formula; symmetry; theory; bulk modulus [GPa]
Mg2AsI; Pm-3m, no. 221; ML-r2SCAN+rVV10; 47.9